Surrogate-model predictions

| Compound | Theory | Remark | Result |
|---|---|---|---|
| Be (0001)/Ta2C (01−11) | ML-predicted r2SCAN+rVV10 | this method has passed no lab check, and failed one on pairs that react | separation work 3.7 J/m² |
| film of LuMg (100) on TaO2 (110) | ML-predicted r2SCAN+rVV10 | - | ideal work of separation (W_sep) 2.9 J/m² |
| Au (111)/TiAl-terminated Ti3AlN (001) | ML-predicted r2SCAN+rVV10 | this method has passed no lab check, and failed one on pairs that react | separation work 3 J/m² |
| film of ZrNi3 (0001) on Fe (100) | ML-predicted r2SCAN+rVV10 | - | ideal work of separation (W_sep) 3.8 J/m² |
| film of ScSe (100) on ZrAl3 (001) | ML-predicted r2SCAN+rVV10 | - | ideal work of separation (W_sep) 2.1 J/m² |
| film of TaS3 (10-2) on ScAlN2 (010) [wurtzite (10-10)] | ML-predicted r2SCAN+rVV10 | this method failed a lab check: work of separation | ideal work of separation (W_sep) 1.3 J/m² |
| film of Sm2O2S (0001) on Ba3MgNb2O9 (0001) | ML-predicted r2SCAN+rVV10 | - | ideal work of separation (W_sep) 1.1 J/m² |
| film of BP (111)B on Bi2O2Se (112) | ML-predicted r2SCAN+rVV10 | - | ideal work of separation (W_sep) 1.6 J/m² |